# ML estimates for materials that may not exist

amorphous Ge$_{0.41}$Se$_{0.25}$S$_{0.34}$ was studied in ML-r2SCAN+D3 (remark: a learned potential made the glass), where its per-atom formation energy equals -0.21 eV/atom.
Within ML-r2SCAN+U, Ba$_{24}$VSi$_7$O$_{40}$ (P$\bar{1}$, triclinic) is found to have a formation enthalpy of -3.18 eV/atom.
Within an ML model of a learned potential, amorphous Ga$_{0.14}$Si$_{0.11}$Sb$_{0.08}$Te$_{0.67}$ is found to have a mass density ρ$_m$ of 5.13 g/cm³.
Within ML-DFT-r2SCAN, ordered Ba$_{0.5}$Sr$_{0.5}$SO$_4$ (P1, triclinic) is found to have an ε(0) of 8.2.
a-SiO$_2$/(Ti,P)O$_x$/a-HfO$_2$ (Ti:P = 75:25 in the interlayer) was studied in ML-DFT-r2SCAN (remark: a learned potential made the glass; this method failed a lab check; the HfO2 is largely crystalline), where its gate threshold voltage shift equals -0.207 V.
Within ML-DFT-r2SCAN, CaY2Ni5Ir2 (Imma) is found to have a shear modulus G of 58 GPa.
NaTaO3/SrZr0.5Hf0.5O3 on Ba0.5Pb0.5Ti0.25Ge0.75O3(001) was studied in an ML model of a dielectric-dependent hybrid + SOC (remark: this method failed a lab check), where its CBO (SrZr$_{0.5}$Hf$_{0.5}$O$_3$ relative to NaTaO$_3$) equals 1.63 eV.
Within ML-DFT-HSE06, Sr$_4$OBr$_6$ (P6$_3$mc, hexagonal) is found to have an electronic part of the relative permittivity (ε$_{el}$) of 3.29.
amorphous Si83Ca17 oxynitride with 59% N was studied in ML-r2SCAN with HSE06's shift (remark: a learned potential made the glass; this method failed a lab check), where its estimated Tauc gap energy E$_T$ equals 4.97 eV.
Within ML-DFT-r2SCAN, Cd$_2$PCl$_2$(1 1 0) surface (P2$_1$/c, monoclinic) is found to have a surface energy σ of 0.30 J/m^2.
Pt$_7$BiSb$_2$ (I4/mmm, tetragonal) was studied in ML-DFT-r2SCAN, where its bulk modulus K equals 169 GPa.
Within ML-r2SCAN on a learned potential's paths, interstitial vanadium diffusion in MnV$_{12}$ (Im$\bar{3}$, cubic) (path: the easiest) is found to have a diffusion energy barrier of 0.21 eV.
Fe2CoPt (Im-3m) was studied in ML-DFT-r2SCAN, where its plasma frequency equals 6.45 eV.
NaMoO$_2$ (Cmcm, orthorhombic) (T/K = 300) was studied in ML-r2SCAN+U, where its k$_L$ (no isotope scattering) equals 14.8 W/mK.
Within ML-r2SCAN+rVV10 and HSE06, NpBr3 (P63/m) is found to have an ε(0) of 9.5.
Within ML-r2SCAN+rVV10, C$_{12}$H$_8$N$_2$NaO$_8$P (P$\bar{1}$, triclinic) is found to have an effective mass of electrons of 8.2 m_e.
Within ML-DFT-r2SCAN, crystalline HfWC$_2$/amorphous SiO$_2$ (remark: a learned potential made the glass) is found to have an unrelaxed work of separation of 1.08 J/m^2.
Within ML-r2SCAN+rVV10, KCl(110) on top of MgTe(11$\bar{2}$0), fit 3 (remark: this method failed a lab check) is found to have an ideal work of separation of 0.39 J/m^2.
Within ML-DFT-r2SCAN, the (110) surface of Hf2RuMg (Fm-3m) is found to have a H adsorption energy (r2SCAN) of -1.08 eV.
MoRh$_3$ on an AlGaN$_2$(0001) substrate was studied in ML-r2SCAN with HSE06 band edges (remark: this method failed a lab check), where its n-type Schottky barrier equals 2.43 eV.
The point defect V$_{Nd}$ in TlNdO$_2$ (C2, monoclinic) (Δμ at the growth limit of lowest defect ΔH$_f$) was studied in ML-r2SCAN+rVV10 with HSE06 band edges (remark: further charges may be stable), where its defect formation energy E^f for a mid-gap Fermi level equals 1.82 eV.
Within ML-DFT-r2SCAN, the neutral point defect V$_{Y}$ in YNbPt$_2$Sn$_2$ (Pmn2$_1$, orthorhombic) (Y-rich limit) is found to have a ΔE$_f$ of 5.00 eV.
Na$_3$OCl(100) on top of CuAl(11$\bar{2}$) was studied in ML-r2SCAN+rVV10 (remark: this method failed a lab check), where its ideal work of separation equals 1.87 J/m^2.
Within ML-DFT-HSE06, MnBe$_7$Si$_7$SnO$_{24}$ (P$\bar{1}$, triclinic) is found to have an estimated band gap of 4.20 eV.